Estimated by a model fitted to DFT

* ThTe(110) (Pm-3m) with a La2BiO2(103) (I4/mmm) overlayer: surrogate r²SCAN+rVV10 interfacial work of separation 1.28 J/m2
* FeP2(001) (Pnnm) with a ZrO2(210) (Pca21) overlayer: surrogate r²SCAN+rVV10 interfacial work of separation 1.61 J/m2